Estimated by a model fitted to DFT

MgO (magnesium oxide), defect pair of a Be-on-Mg substitution and the O vacancy | estimated HSE06 | complex binding energy for (Be_{Mg}-V_{O})⁰ from Be_{Mg}⁰ + V_{O}⁰ (> 0 is attractive): 0.21 eV
alpha-aluminum oxide, defect pair of a Be-on-Al substitution and a Zr-on-Al substitution | surrogate HSE06 | complex binding energy for (Be_{Al}-Zr_{Al})⁻² from Be_{Al}⁻¹ + Zr_{Al}⁻¹ (> 0 is attractive): -0.04 eV
2H-tungsten diselenide in P6_3/mmc, no. 194, defect pair of a Be-on-W substitution and an O-on-Se substitution | ML-HSE06 | complex binding energy for (Be_{W}-O_{Se})⁰ from Be_{W}⁰ + O_{Se}⁰ (> 0 is attractive): 0.36 eV
cubic Y2O3 in Ia-3, As on O's site next to Mg on Y's site | ML-HSE06 (remark: shallow levels aren't counted) | charge-state transition level (−1/−2) under the CBM: 2.32 eV
Si (silicon), defect pair of a substitutional P dopant and an interstitial vanadium atom | ML-HSE06 | complex binding energy for (P_{Si}-vanadium_{i})⁺¹ from P_{Si}⁺¹ + vanadium_{i}⁰ (> 0 is attractive): 0.19 eV
GaN (gallium nitride), defect pair of a Li-on-Ga substitution and a Si-on-N substitution | ML-predicted HSE06 | complex binding energy for (Li_{Ga}-Si_{N})⁺⁵ from Li_{Ga}⁰ + Si_{N}⁺⁵ (> 0 is attractive): 6.78 eV
AlN (aluminum nitride), defect pair of a Fe-on-Al substitution and a Zn-on-Al substitution | ML-estimated HSE06 | complex binding energy for (Fe_{Al}-Zn_{Al})⁺¹ from Fe_{Al}⁺¹ + Zn_{Al}⁰ (> 0 is attractive): 0.16 eV
bixbyite scandia, As_{i} migration, +5 charge state | ML-predicted r2SCAN | migration barrier: 2.22 eV